Approximate values: calculated results with some random noise added.

The short answer is that the approximate r2SCAN meta-GGA energy of segregation to the interface from within GaAs for interfacial As-site Te in the Al0.25Ga0.75As/GaAs(001) heterostructure (0.78×10¹⁴ per cm²) is about 0.00 eV.
Approximate r2SCAN meta-GGA predicts the energy of segregation to the interface from within In0.5Ga0.5P for B replacing Al, Ga or In at the interface of In0.5Al0.5P grown on (001) In0.5Ga0.5P (0.78×10¹⁴ per cm²) to be 0.0 eV.
Approximate HSE06 hybrid DFT predicts the ΔE_seg (bulk Ge → interface) for Tl_Ge or Tl_Si at the Si0.5Ge0.5/Ge(001) heterointerface (1.55×10¹⁴ per cm²) (remark: the alloy is an ordered stand-in) to be 0.1 eV.
For the ΔE_seg (bulk Si → interface) of tin substituted for germanium or silicon at the interface of Ge grown on Si(001) (1.69×10¹⁴ per cm²), approximate HSE06 hybrid DFT yields 0.0 eV.
What does approximate r2SCAN meta-GGA give for the energy of segregation to the interface from within In0.5Al0.5P of Mg replacing Al, Ga or In at the interface of In0.5Al0.5P grown on (001) In0.5Ga0.5P (0.78×10¹⁴ per cm²)? about -0.2 eV.
For reference, the approximate HSE06 hybrid DFT energy of segregation to the interface from within Al0.25Ga0.75N for Zn substituting for Al or Ga at the Al0.25Ga0.75N/GaN(0001) interface (2.85×10¹⁴ per cm²) is 0.0 eV.
For reference, the approximate r2SCAN meta-GGA ΔE_seg (bulk Ge → interface) for lead substituted for germanium or silicon at the interface of Ge grown on Si(110) (0.8×10¹⁴ per cm²) is 0.0 eV.
Within the approximate r2SCAN meta-GGA approximation, the energy of segregation to the interface from within Si0.5Ge0.5 for Br as an interstitial at the interface of Si0.5Ge0.5 on Ge(001) (0.78×10¹⁴ per cm²) (remark: the alloy is an ordered stand-in) takes the value about 0.11 eV.
The energy of segregation to the interface from within In0.5Al0.5As that approximate r2SCAN meta-GGA assigns to Si substituting for Al or In at the In0.5Al0.5As/InP(001) interface (1.43×10¹⁴ per cm²) is about -0.31 eV.
With approximate r2SCAN meta-GGA, the ΔE_seg (bulk Si → interface) for Sn in place of Si at the interface of GaP on Si(001) (1.69×10¹⁴ per cm²) is about -0.1 eV.
Next is Mg in place of Ge or Si at the interface of Si on Si0.75Ge0.25(001) (1.66×10¹⁴ per cm²) (remark: the alloy is an ordered stand-in), where approximate r2SCAN meta-GGA puts the energy of segregation to the interface from within Si0.75Ge0.25 at -0.11 eV.
The energy of segregation to the interface from within Al0.5Ga0.5As obtained with approximate HSE06 hybrid DFT for interfacial As-site O in the Al0.5Ga0.5As/GaAs(001) heterostructure (1.56×10¹⁴ per cm²) is 0.0 eV.
The energy of segregation to the interface from within In0.5Al0.5P for Be replacing Al, Ga or In at the interface of In0.5Al0.5P grown on (001) In0.5Ga0.5P (1.55×10¹⁴ per cm²), according to approximate HSE06 hybrid DFT, is about -0.19 eV.
[approximate r2SCAN meta-GGA] The energy of segregation to the interface from within In0.25Ga0.75N for Sc substituting for Ga or In at the In0.25Ga0.75N/GaN(0001) interface (0.95×10¹⁴ per cm²) (remark: a nearly equal site gives another shift) is about 0.01 eV.
For In in place of Ge or Si at the interface of Si0.5Ge0.5 on Si(110) (1.19×10¹⁴ per cm²) (remark: the alloy is an ordered stand-in), approximate r2SCAN meta-GGA gives the ΔE_seg (bulk Si → interface) as about -0.3 eV.
The predicted ΔE_seg (bulk Si → interface) for the Si0.75Ge0.25/Si(110) heterostructure with an interfacial Ge or Si atom replaced by B (1.19×10¹⁴ per cm²) (remark: the alloy is an ordered stand-in), using approximate r2SCAN meta-GGA, is -0.1 eV.
